Neural-network predictions for possibly hypothetical materials:

Sn₃Ir₂Zn₄GaSr in Cmmm, orthorhombic by ML-r2SCAN -> incompressibility 88 GPa
AgCuCdSiSe₄ in I-4, tetragonal, Li incorporated on the Cd sublattice (Li_Cd) by ML-r2SCAN with HSE06 band edges (remark: further charges may be stable) -> acceptor level (−/0) above E_v 0.1 eV
IrZnIn₄ in I4/mcm, tetragonal, (102) surface plane by ML-PBEsol -> vacuum work function 4.1 eV
Sr3CoIrO6 in C2/c by ML-r2SCAN+U -> ΔE_f -2.3 eV per atom
(Na₂O)₀.₅₁₉(Ga₂O₃)₀.₂₀₈(Al₂O₃)₀.₁₆(SnO₂)₀.₁₁₃ glass by ML-r2SCAN+rVV10 (remark: a learned potential made the glass) -> formation energy per atom -2.2 eV per atom
Ti₅Cu₄B₈ in Immm, orthorhombic by ML-r2SCAN -> modulus of elasticity in shear 162 GPa
LaPtAuSn₂ in P2₁/m, monoclinic, (010) surface plane by ML-r2SCAN -> vacuum work function 4.2 eV
TlH₂BiO₄ in P2₁/c, monoclinic by ML-HSE06 -> estimated band gap 2.7 eV